Estimates for ideal, clean interfaces

With ML-predicted r2SCAN+rVV10, we obtain for P-62m CaAgP(10-10) on Fm-3m GeTe(111) a work of separation of 1.39 J/m².

With ML-predicted r2SCAN+rVV10, we obtain for Ta(100) (Im-3m) on an Y3TaO7(010) (C2221) substrate (remark: this method failed a lab check: work of separation) a work of separation of 1.48 J/m².

Calculations on CuTe(001) (Pmmn) on a Ge(110) (Fd-3m) substrate with ML-predicted r2SCAN+rVV10 (remark: this method failed a lab check: work of separation) yield a work of separation of 0.43 J/m².

With ML-predicted r2SCAN+rVV10, we obtain for Xe(111) (Fm-3m) on a K2SO4(001) (Pnma) substrate a work of separation of 0.12 J/m².

With ML-predicted r2SCAN+rVV10, we obtain for Gd2BiO2(101) (I4/mmm) on a La2O3(01-11) (P-3m1) substrate (remark: this method failed a lab check: work of separation) a work of separation of 1.75 J/m².

With ML-predicted r2SCAN+rVV10, we obtain for PtSn2(111) (Fm-3m) on a Zn3Mo2O9(001) (P21/m) substrate (remark: this method failed a lab check: work of separation) a work of separation of 0.55 J/m².

With ML-predicted r2SCAN+rVV10, we obtain for TaIr3(111) (Pm-3m) on a TaN(10-10) (P-6m2) substrate a work of separation of 3.13 J/m².

With ML-predicted r2SCAN+rVV10, we obtain for the Sc(0001)–Mo2N(100) interface (remark: this method has passed no lab check, and failed one on pairs that react) a work of separation of 3.89 J/m².

With ML-predicted r2SCAN+rVV10, we obtain for Ta3B2(110) (P4/mbm) on a Zr2InN(0001) (P63/mmc) substrate a work of separation of 4.95 J/m².

Calculations on I4/mmm Nd2O2Te(103) on F-43m LiZnN(110) with ML-predicted r2SCAN+rVV10 yield a work of separation of 0.98 J/m².

With ML-predicted r2SCAN+rVV10, we obtain for AlF3(0001) (R-3c) on a KSmS2(0001) (R-3m) substrate a work of separation of 0.34 J/m².

Calculations on Fm-3m Yb(110) on P-62m TaN(11-20) with ML-predicted r2SCAN+rVV10 yield a work of separation of 2.33 J/m².

Calculations on ZrRh3(111) (Pm-3m) on a Li2Te(111) (Fm-3m) substrate with ML-predicted r2SCAN+rVV10 (remark: this method failed a lab check: work of separation) yield a work of separation of 1.21 J/m².

With ML-predicted r2SCAN+rVV10, we obtain for LaCuO3(01-12) (R-3c) on a W(110) (Im-3m) substrate a work of separation of 5.94 J/m².

With ML-predicted r2SCAN+rVV10, we obtain for Na(100) (Im-3m) on a ZnSnP2(110) (I-42d) substrate (remark: this method failed a lab check: work of separation) a work of separation of 1.29 J/m².

With ML-predicted r2SCAN+rVV10, we obtain for Li(110) on MoSi-ended Mo3Si(001) (A15 structure) (remark: this method has passed no lab check, and failed one on pairs that react) a work of separation of 2.12 J/m².

With ML-predicted r2SCAN+rVV10, we obtain for SmRh(110) (Pm-3m) on a ZrSiS(001) (P4/nmm) substrate a work of separation of 1.74 J/m².

Calculations on I4/mcm Zr2Ni(101) on Fm-3m La(100) with ML-predicted r2SCAN+rVV10 yield a work of separation of 2.36 J/m².

Calculations on TaC(100) (Fm-3m) on a ThRh3(100) (Pm-3m) substrate with ML-predicted r2SCAN+rVV10 yield a work of separation of 4 J/m².

With ML-predicted r2SCAN+rVV10, we obtain for Nb3Au(110) (Pm-3n) on a SrHfO3(001) (Pnma) substrate (remark: this method failed a lab check: work of separation) a work of separation of 2.26 J/m².

With ML-predicted r2SCAN+rVV10, we obtain for LaCu2(0001) (P6/mmm) on a Sb2TeSe2(0001) (R3m) substrate (remark: this method failed a lab check: work of separation) a work of separation of 1.54 J/m².

With ML-predicted r2SCAN+rVV10, we obtain for Nb3S4(11-20) (P63/m) on a Ca2SnO4(010) (Pbam) substrate (remark: this method failed a lab check: work of separation) a work of separation of 1.3 J/m².

Calculations on Sb2Te(0001) (P-3m1) on a TiB(001) (Pnma) substrate with ML-predicted r2SCAN+rVV10 yield a work of separation of 1.96 J/m².

Calculations on Ti2AlC(0001) (P63/mmc) on a PbBr2(001) (Pnma) substrate with ML-predicted r2SCAN+rVV10 (remark: this method failed a lab check: work of separation) yield a work of separation of 2.15 J/m².